# Machine-learning estimates (not first-principles results)

[ML-r2SCAN on a learned potential's paths] tetragonal PtMg3Si4P8 in P-4, diffusion of interstitial Mg, path: the easiest: migration barrier = 0.54 eV
[ML-HSE06] tetragonal copper aluminum sulfide in I-42d, Ni_Cu defect (remark: further charges may be stable): charge-state transition level (0/−1) referenced to the VBM = 2.62 eV
[ML-r²SCAN] cubic Al3Sr2RbO7 in P-43n, (110) surface, from the bulk band edges: IP = 4.94 eV
[ML-r2SCAN+rVV10] tetragonal GaBiN2 in I-42d, (110) surface: surface energy = 0.81 J/m^2
[ML-r2SCAN+rVV10] glassy TeO2–SiO2 (77 mol% TeO2, 23 mol% SiO2) (remark: a learned potential made the glass): elastic modulus (E) = 48.7 GPa
[ML-r²SCAN] orthorhombic Bi2VLu in Cmcm, one bismuth and one lutetium atom with their lattice sites swapped, charge: 0: E_f (close antisite pair) = 3.20 eV
[ML-r²SCAN] monoclinic Au2Si3Bi in C2/m: bulk modulus B = 75 GPa
[ML-HSE06] rhombohedral K5NCl2 in R-3m: high-frequency relative permittivity = 2.98
[ML-r2SCAN+rVV10] orthorhombic In5CaP2 in Pbam: enthalpy of formation = -0.33 eV atom⁻¹
[ML-r²SCAN] tetragonal HfGeSe4 in I41/a, temperature: 300 K: monoisotopic lattice thermal conductivity = 2.73 W/(m K)
[ML-r2SCAN+rVV10] hexagonal AlZnCe3S7 in P63, neutral Va_S defect, S-rich conditions: E_f = 3.44 eV
[an ML model of a learned potential] glassy (Sc2O3)0.37(SiO2)0.493(TiO2)0.137: ρ_mass = 3.21 g cm⁻³
[ML-r²SCAN] Li2BiSbO6 in P2/c: bulk modulus B = 96 GPa
[ML-HSE06 with spin–orbit coupling] Hg0.625Mg0.375S/Zn0.0625Mg0.9375Se on GaAs0.3125Sb0.6875(110) (remark: this method failed a lab check): Ec(Zn0.0625Mg0.9375Se) - Ec(Hg0.625Mg0.375S) = 1.49 eV
[ML-HSE06 with spin–orbit coupling] Ge/Hg0.3125Cd0.6875Se, pseudomorphic on ZnSe(001) (remark: this method failed a lab check): Ec(Hg0.3125Cd0.6875Se) - Ec(Ge) = -0.78 eV
[ML-r2SCAN+U and HSE06] monoclinic Ga2Fe3Si3O12 in Cc: ε(0) = 12.2
[ML-r2SCAN+rVV10] triclinic C28H22Cd3O20P4 in P-1: enthalpy of formation = -0.72 eV atom⁻¹
[ML-r²SCAN] double perovskite barium dysprosium niobate: bulk modulus B = 150 GPa
[ML-r2SCAN with HSE06 band edges] ZrNi2Ga contact to c-BN(110) (remark: this method failed a lab check): electron barrier height = 2.83 eV
[ML-HSE06 with spin–orbit coupling] Ge0.875Sn0.125/Si0.71875Ge0.28125, pseudomorphic on Si0.1875Ge0.8125(001) (remark: this method failed a lab check): Ev(Ge0.875Sn0.125) - Ev(Si0.71875Ge0.28125) = 0.75 eV
[ML-r²SCAN] YAl2BO6 in Pnma, (010) surface: IP = 6.45 eV
[ML-r2SCAN+rVV10 with HSE06 band edges] cubic FeS2(100) contacted by fcc Au(111) (remark: this method failed a lab check): electron barrier height = 0.53 eV
[ML-r²SCAN] monoclinic PaLi2F7 in C2/c, (20-1) surface, from the bulk band edges: IP = 10.24 eV
[ML-HSE06] AgZn2GaO4 in I-42m: high-frequency relative permittivity = 4.05
[ML-r²SCAN] Ba4ZnAu3 in Pnma: intraband plasma frequency = 2.11 eV
[ML-r²SCAN] Zr6Mn3Ni6WGa2 in C2/m, (001) surface: surface energy = 2.12 J/m^2
[ML-r2SCANh] La2Bi2O7 in P21: enthalpy of formation = -2.28 eV atom⁻¹
[ML-r²SCAN] rhombohedral Ti3AlNdPb3O12 in R3c: enthalpy of formation = -2.78 eV atom⁻¹
[ML-r2SCAN+rVV10] glassy In2O3–Ga2O3–ZnO (50.9 mol% In2O3, 24.6 mol% Ga2O3, 24.6 mol% ZnO) (remark: a learned potential made the glass): formation energy per atom = -1.82 eV atom⁻¹
[ML-r2SCAN with HSE06's shift] glassy (SnO2)0.681(SiO2)0.272(In2O3)0.047 (remark: a learned potential made the glass; this method failed a lab check): predicted Tauc gap energy ET = 2.81 eV
[ML-r2SCAN+rVV10] triclinic HgCa7Rb8Br24 in P-1, (1-11) surface: surface energy = 0.29 J/m^2
[an ML model of an optimally tuned hybrid] tetragonal AuAgCs4Br2 in I4/mmm: predicted band gap = 2.72 eV